Rough figures, taken from calculations and perturbed at random

formula, symmetry, system, functional, remark, result
monoclinic HfO2, -, S_O-Mg_Hf complex, approximate HSE06 hybrid DFT, -, binding energy for Mg_Hf^2- + S_O^2+ -> (Mg_Hf–S_O)^0 (energy cost of separating the pair) 1.71 eV
cubic In2O3, -, V_O-N_O complex, approximate HSE06 hybrid DFT, the host may rearrange around N_O–v_O(+6); N_O–v_O(+6) may not be converged; N_O(+5) may not be converged, binding energy for Fermi level at the host's own trapped hole's level (energy cost of separating the pair) -2.52 eV
α-Al2O3, #167, Zn_Al-Ge_Al complex, approximate HSE06 hybrid DFT, -, binding energy for Ge_Al^+ + Zn_Al^+ -> (Ge_Al–Zn_Al)^2+ (energy cost of separating the pair) -0.67 eV
tetragonal SrTiO3, I4/mcm, Na on Sr's site next to Nb on Ti's site, approximate HSE06 hybrid DFT, "sensitive to the host's soft mode; the perfect host can distort, which the reference lacks", binding energy for neutral defects (energy cost of separating the pair) 3.06 eV
TiO2, #141, "interstitial sulfur (S_i) diffusion, anatase, q = +2", approximate HSE06 hybrid DFT, -, 3D migration barrier 1.43 eV
ZrHfO4, #7, "Al_Zr defect, an ordered alloy", approximate HSE06 hybrid DFT, -, (0/-) thermodynamic transition level below the conduction band edge 4.87 eV
monoclinic ZrO2, #14, H_i-Cl_O complex, approximate HSE06 hybrid DFT, the host may rearrange around Cl_O(+3), binding energy for Fermi level at the host's own trapped hole's level (energy cost of separating the pair) -0.02 eV
monoclinic Ga2O3, -, Sn_Ga-Si_Ga complex, approximate HSE06 hybrid DFT, -, binding energy for Fermi level at the host's own trapped hole's level (energy cost of separating the pair) -0.34 eV
h-BN, #194, N_B-Mg_B complex, approximate HSE06 hybrid DFT, -, binding energy for Mg_B^- + N_B^0 -> (Mg_B–N_B)^- (energy cost of separating the pair) 0.82 eV
Si, -, As_Si-As_Si complex, approximate HSE06 hybrid DFT, -, binding energy for As_Si^+ + As_Si^+ + e⁻ -> (As_Si–As_Si)^+ (energy cost of separating the pair) -0.54 eV
GaN, -, Cd_Ga-Ca_Ga complex, approximate HSE06 hybrid DFT, -, binding energy for Ca_Ga^0 + Cd_Ga^- -> (Ca_Ga–Cd_Ga)^- (energy cost of separating the pair) 0.63 eV
ZnO, -, N_O-N_O complex, approximate HSE06 hybrid DFT, the host may rearrange around N_O–N_O(+3); the host may rearrange around N_O(+3), binding energy for N_O^0 + N_O^3+ -> (N_O–N_O)^3+ (energy cost of separating the pair) 3.26 eV